Predictions of a model fitted to DFT for known or invented materials.

When a Ge-for-Rb substitution in RbCrTe2 [R3m] is calculated with ML-r²SCAN with HSE06 band edges (remark: further charges may be stable), the transition level above valence band (+1/0) is 0.48 eV.
When P on Cd's site in MgCdP4 [F222] is calculated with ML-r²SCAN+rVV10 with HSE06 band edges (remark: further charges may be stable), the transition level above valence band (+1/0) is 1.13 eV.
When a Ni-for-Li substitution in LiNb3O8 [Cmcm] is calculated with ML-DFT-HSE06 (remark: further charges may be stable), the transition level above valence band (+1/0) is 3.68 eV.
We ran ML-r²SCAN with HSE06 band edges on a N-on-Ga antisite defect in Zn2GaPN4 [Pmn21] (remark: further charges may be stable) and found that its transition level above valence band (+1/0) is 1.22 eV.
We ran ML-r²SCAN with HSE06 band edges on a vacant Ge site in Tm4GeO8 [Pnma] (remark: further charges may be stable; 4f levels left out) and found that its transition level above valence band (+1/0) is 1.00 eV.
We ran ML-DFT-HSE06 on a N-for-O substitution in MgZnO2 [P3m1] (remark: further charges may be stable) and found that its transition level above valence band (+1/0) is 0.63 eV.
We ran ML-r²SCAN with HSE06 band edges on a Fe-for-Zn substitution in ZnSe [P63mc] (remark: further charges may be stable) and found that its transition level above valence band (+1/0) is 0.64 eV.
When an As-for-Si substitution in Ag4SiO4 [P42/n] is calculated with ML-r²SCAN with HSE06 band edges (remark: further charges may be stable), the transition level above valence band (+1/0) is 1.62 eV.
When a Cl-for-O substitution in Ba2Nb2O7 [Cmc21] is calculated with ML-DFT-HSE06 (remark: further charges may be stable), the transition level above valence band (+1/0) is 3.74 eV.
When a Ho-for-Na substitution in NaLi3SiO4 [I41/a] is calculated with ML-DFT-HSE06 (remark: further charges may be stable; 4f levels left out), the transition level above valence band (+1/0) is 5.81 eV.
When a La-on-Al antisite defect in LaAl3(BO3)4 [R32] is calculated with ML-r²SCAN with HSE06 band edges (remark: further charges may be stable), the transition level above valence band (+1/0) is 1.29 eV.
We ran ML-r²SCAN with HSE06 band edges on a Ba-for-K substitution in KBe4As3 [P4/mmm] (remark: further charges may be stable) and found that its transition level above valence band (+1/0) is 1.31 eV.
When S on P's site in ZnP2 [P43212] is calculated with ML-DD-RSH-CAM (remark: further charges may be stable), the transition level above valence band (+1/0) is 1.62 eV.
We ran ML-DFT-HSE06 on a Pt-on-Ba antisite defect in Ba4TiSnPt2O12 [Cm] (remark: further charges may be stable) and found that its transition level above valence band (+1/0) is 0.73 eV.
When a Mo-for-vanadium substitution in Ca2V2O7 [C2/m] is calculated with ML-DFT-HSE06 (remark: further charges may be stable), the transition level above valence band (+1/0) is 3.71 eV.
When O on I's site in PrOI [P4/nmm] is calculated with ML-DFT-HSE06 (remark: further charges may be stable; 4f levels left out), the transition level above valence band (+1/0) is 1.23 eV.
We ran ML-r²SCAN+rVV10 with HSE06 band edges on a Zr-for-Y substitution in YAgTe2 [P-421m] (remark: further charges may be stable) and found that its transition level above valence band (+1/0) is 0.75 eV.
We ran ML-r²SCAN+rVV10 with HSE06 band edges on Ni on Nb's site in Sr2YbNbO6 [P21/c] (remark: further charges may be stable) and found that its transition level above valence band (+1/0) is 0.96 eV.
When a C-for-As substitution in CaMg2As2 [P-3m1] is calculated with ML-DFT-HSE06 (remark: further charges may be stable), the transition level above valence band (+1/0) is 0.01 eV.
When a F-for-O substitution in SrCuSbOSe2 [P21/m] is calculated with ML-r²SCAN with HSE06 band edges (remark: further charges may be stable), the transition level above valence band (+1/0) is 1.20 eV.
We ran ML-r²SCAN with HSE06 band edges on a H interstitial defect in Cu2HgIn2S5 [Cm] (remark: further charges may be stable) and found that its transition level above valence band (+1/0) is 0.72 eV.
We ran ML-r²SCAN+rVV10 with HSE06 band edges on a Se-for-Br substitution in SmAl3Br12 [P3121] (remark: further charges may be stable; 4f levels left out) and found that its transition level above valence band (+1/0) is 1.22 eV.
We ran ML-DD-RSH-CAM on Sn on In's site in In3AlO6 [R-3] (remark: further charges may be stable) and found that its transition level above valence band (+1/0) is 4.51 eV.
We ran ML-DFT-HSE06 on a N-for-O substitution in Sr6ScAl(LaO3)6 [R-3] (remark: further charges may be stable) and found that its transition level above valence band (+1/0) is 1.49 eV.